Estimates, from a fitted model

For each compound: ML-estimated Debye θ [K]; ML-estimated thermal conductivity [W/(m K)]
Cr2Rh3S2 = 332, 2.67
ZrFe2Ge = 465, 12.6
Ni2N = 411, 23.6
NdRu4Al12 = 438, 8.4
RbLi2As1.96Bi0.04 = 259, 1.60
Zr4Fe2O = 313, 3.39
Fe0.11Ni0.89 = 456, 106
SbS2 = 218, 2.02
CaMgH4N4O10 = 346, 1.77
Pt0.5Re0.5 = 384, 49.9
Ni12Na5 = 349, 28.1
Sb10Cd7Br8O18 = 205, 1.04
Ho2.56Mg2.44Rh = 227, 17.5
Mn0.42S4Sb10.15Ge1.85 = 202, 1.22
BaIrBi2 = 155, 5.1
Sr2PdH4 = 328, 3.07
Ca0.75Eu0.25Ni1.95As2 = 275, 17.8
PrFeGe3 = 302, 11.1
Nd2Pd2.04Mg0.96 = 206, 11.5
Ho0.98Dy0.02 = 190, 9.5
PdSb1.6Sn0.4 = 228, 13.8
Sm3Sb4Pd7 = 199, 8.8
LaAlPd = 227, 10.6
Ti0.99Zr0.01Se2 = 231, 3.87
Eu5In4P5 = 235, 2.11
Yb3Mg6B6P13 = 392, 4.92
Sm1.69Si2Mg1.31 [#127] = 387, 7.4
Mg0.94Ag0.06 = 363, 96
La7P3 = 229, 4.88
Ag3Te2Pb2 = 134, 0.378
K4MgAs2 = 194, 1.25
Zn3Ge0.02Si1.98Te6 = 186, 2.10